Formula & Symmetry & Method & Result \\
\hline
hexagonal RhZn$_{2}$In & P6$_{3}$/mmc & ML-r2SCAN & interband ε2 (0.75 eV) 30 \\
monoclinic NaAuF$_{4}$ & C2/c & ML-r2SCAN+rVV10 & elastic constant (C66) 16 GPa \\